## SrZn6Cu6Ge4B2 (Fm-3m), B and Ge on each other's sites, charge: 0
ML-DFT (r2SCAN) results
energy to exchange two nearby atoms: 2.07 eV

## Sr3TiO5 (I4/mcm), pair of O_Ti and Ti_O antisite defects, charge: 0
ML-DFT (r2SCAN) results
energy to exchange two nearby atoms: 8.92 eV

## AuAsS4 (P-1), As and S on each other's sites, charge: 0
ML-r²SCAN+rVV10 results
energy to exchange two nearby atoms: 2.20 eV

## BaGa2Si2 (I4/mmm), pair of Ga_Si and Si_Ga antisite defects, charge: 0
ML-DFT (r2SCAN) results
energy to exchange two nearby atoms: 0.37 eV

## Y2MgSi2 (P4/mbm), pair of Mg_Y and Y_Mg antisite defects, charge: 0
ML-DFT (r2SCAN) results
energy to exchange two nearby atoms: 2.02 eV

## C14H12N2O6 (P2_1/c), pair of H_N and N_H antisite defects, charge: 0
ML-DFT (r2SCAN) results
energy to exchange two nearby atoms: 1.59 eV

## Mg3NbO4 (I-43m), pair of Mg_Nb and Nb_Mg antisite defects, charge: 0
ML-DFT (r2SCAN) results
energy to exchange two nearby atoms: 0.39 eV

## Er4Ni27Ge15C (Pmma), pair of Ge_Ni and Ni_Ge antisite defects, charge: 0
ML-DFT (r2SCAN) results
energy to exchange two nearby atoms: 1.45 eV

## CsK2RbAg4Te2S2 (P-1), pair of Cs_K and K_Cs antisite defects, charge: 0
ML-r²SCAN+rVV10 results
energy to exchange two nearby atoms: 0.08 eV

## ScZr4N5 (C2/m), pair of Sc_Zr and Zr_Sc antisite defects, charge: 0
ML-DFT (r2SCAN) results
energy to exchange two nearby atoms: -0.20 eV

## Ca3Fe2O7 (Cmc21), O and Fe on each other's sites, charge: 0
ML-r²SCAN+U results
energy to exchange two nearby atoms: 3.99 eV

## Ba4Cd3HgTe7Se (Pmn21), Cd and Hg on each other's sites, charge: 0
ML-r²SCAN+rVV10 results
energy to exchange two nearby atoms: -0.02 eV

## Cu2P (Fm-3m), pair of P_Cu and Cu_P antisite defects, charge: 0
ML-r²SCAN+rVV10 results
energy to exchange two nearby atoms: 2.45 eV

## BaPtCu (P-6m2), pair of Pt_Ba and Ba_Pt antisite defects, charge: 0
ML-DFT (r2SCAN) results
energy to exchange two nearby atoms: 5.39 eV

## BeNd2Mn2O7 (I4/mmm), Be and Nd on each other's sites, charge: 0
ML-r²SCAN+U results
energy to exchange two nearby atoms: 3.92 eV

## Ca3BaCoO6 (C2/c), pair of Ca_Ba and Ba_Ca antisite defects, charge: 0
ML-r²SCAN+U results
energy to exchange two nearby atoms: 0.82 eV